These calculated values have been blurred a little, so none is exact.

Q: What is the approximate HSE06 + spin-orbit coupling conduction band offset (AlAs0.875P0.125 relative to In0.375Ga0.625P) for In0.375Ga0.625P/AlAs0.875P0.125 on GaAs(001)? A: about -0.5 eV.
The conduction band offset (AlAs0.875Sb0.125 relative to Al0.4375Ga0.5625As) for Al0.4375Ga0.5625As/AlAs0.875Sb0.125 on GaAs(001), according to approximate HSE06 + spin-orbit coupling, is about -0.21 eV.
Method: approximate HSE06 + spin-orbit coupling; property: conduction band offset (Si0.8125Ge0.1875 relative to Si0.9375Sn0.0625); structure: Si0.9375Sn0.0625/Si0.8125Ge0.1875 on Si(001); value: 0.15 eV.
The approximate HSE06 + spin-orbit coupling prediction for the conduction band offset (CdS0.0625Te0.9375 relative to Hg0.125Mg0.875Te) of a HgxMg1−xTe (x = 0.125)/CdS1−xTex (x = 0.9375) heterostructure, (001) orientation, at the in-plane lattice constant of CdTe is about -0.7 eV.
For AlAs0.5Sb0.5/InAs on AlAs0.5Sb0.5(001), we find the approximate HSE06 + spin-orbit coupling conduction band offset (InAs relative to AlAs0.5Sb0.5) to be -1.3 eV.
Property: conduction band offset (AlAs0.8125P0.1875 relative to In0.75Ga0.25P); system: an InxGa1−xP (x = 0.75)/AlAs1−xPx (x = 0.1875) heterostructure, (001) orientation, at the in-plane lattice constant of GaAs; approximate HSE06 + spin-orbit coupling value: about 0.16 eV.
For an AlAs1−xPx (x = 0.25)/InxGa1−xP (x = 0.125) heterostructure, (001) orientation, at the in-plane lattice constant of Al0.4375Ga0.5625As, the approximate HSE06 + spin-orbit coupling conduction band offset (In0.125Ga0.875P relative to AlAs0.75P0.25) is 0.28 eV.
If approximate dielectric-dependent hybrid + spin-orbit coupling is used for β-AlIn0.25Ga0.75O3/β-Al0.25In0.25Ga1.5O3 on β-Ga2O3(−201), the resulting conduction band offset (β-Al0.25In0.25Ga1.5O3 relative to β-AlIn0.25Ga0.75O3) is about -0.46 eV.
What does approximate HSE06 + spin-orbit coupling give for the conduction band offset (In0.25Ga0.75As0.6875Sb0.3125 relative to Al0.375Ga0.625As0.625Sb0.375) of an Al0.375Ga0.625As0.625Sb0.375/In0.25Ga0.75As0.6875Sb0.3125 heterostructure, (001) orientation, at the in-plane lattice constant of InP? -0.7 eV.
The approximate dielectric-dependent hybrid + spin-orbit coupling result for the conduction band offset (Sr0.5Pb0.5SnO3 relative to BaSnO3) of BaSnO3/Sr0.5Pb0.5SnO3 on Sr0.5Pb0.5SnO3(001) (remark: this method failed a lab check: barrier for electrons) is about 1.02 eV.
For the conduction band offset (SrSnO3 relative to YScO3) of an YScO3/SrSnO3 heterostructure, (001) orientation, at the in-plane lattice constant of YScO3 (remark: this method failed a lab check: barrier for electrons), approximate dielectric-dependent hybrid + spin-orbit coupling yields about -2.85 eV.
System: an InAs/AlxGa1−xSb (x = 0.125) heterostructure, (001) orientation, at the in-plane lattice constant of GaSb; functional: approximate HSE06 + spin-orbit coupling; conduction band offset (Al0.125Ga0.875Sb relative to InAs): 1.04 eV.
At the approximate HSE06 + spin-orbit coupling level, the conduction band offset (AlAs relative to In0.625Al0.25Ga0.125P) for an In0.625Al0.25Ga0.125P/AlAs heterostructure, (001) orientation, at the in-plane lattice constant of GaAs is -0.1 eV.
